Estimates, from a fitted model

For each compound: ML-estimated thermal conductivity [W m⁻¹ K⁻¹]; ML-estimated highest Γ-point phonon frequency [cm-1]; ML-estimated Vickers hardness [HV]; ML-estimated formation enthalpy [eV/atom]; ML-estimated elastic modulus E [GPa]
Hg0.99TeBe0.01 [F-43m], 1.6, 170, 33.4, -0.16, 37
Cu0.88Ag0.092Tl0.008InTe2, 2.5, 180, 177, -0.32, 50
CrTe3Au, 1.3, 220, 188, -0.23, 52
PdAl1.99Cr0.01O4, 11, 800, 1548, -2.6, 250
NaBr0.96Cl0.04, 2.1, 150, 14.5, -1.9, 28
Al0.86Ga0.14N [P63mc], 25, 800, 1732, -1.5, 300
Ba0.4Sr0.6SnO3, 3.7, 760, 1001, -2.6, 230
Ba2Se8Si2Ti, 0.62, 510, 233, -1.3, 39
Zr0.6Ti0.4CoSb, 12, 270, 755, -0.72, 200
Ge2O13Rb3Ta3, 1.6, 980, 722, -2.6, 150
As2GaNa3, 1.7, 270, 260, -0.54, 39
BaLi2O1.95N0.05, 2.2, 610, 357, -2.3, 100
Cs2RbDyH6, 1.5, 1200, 176, -0.42, 29
AsNNa6, 1.8, 350, 182, -0.26, 35
B4GeS7, 4.5, 810, 548, -0.50, 76
B3Ba4O10Pr, 1.4, 1300, 504, -3.2, 80
O2SbTl [P-1], 2.0, 580, 138, -1.2, 36
Ag3TaS3.85Se0.15, 0.74, 410, 136, -0.53, 26
Be2Sb2Sr, 6.7, 470, 418, -0.46, 77
Mg2Ge0.59Si0.41, 4.0, 280, 535, -0.32, 110
Nb3NdS6, 3.3, 410, 495, -1.6, 130
CdP [Pbca], 2.4, 340, 306, -0.17, 79
Gd4O16Si5, 2.8, 1000, 865, -3.5, 140
GeS2Tm [R-3m], 14, 330, 282, -1.5, 76
Ba2Sb2Yb, 0.9, 140, 208, -1.2, 48
Li2Mn2O7Pt, 3.9, 660, 765, -1.7, 140
SmBSiO5, 3.4, 1200, 1047, -3.3, 200
PbS3Ti, 0.8, 400, 137, -1.1, 52
FeIO4Se, 2.0, 820, 328, -1.0, 53
ZnSiP1.74As0.26, 12, 500, 1110, -0.41, 140
Al3CdIn9GeAs14, 3.6, 360, 442, -0.31, 75
Cs3Ta2SbTe8, 0.38, 240, 107, -0.67, 20